Rough figures, taken from calculations and perturbed at random

approximate HSE06 predicts that a Zr atom occupying a Hf site beside Sc in place of one Hf atom in polar orthorhombic HfO2 has a binding energy (positive if they attract) (Sc_Hf(-1) + Zr_Hf(0) → Sc_Hf–Zr_Hf(-1)) of -0.18 eV.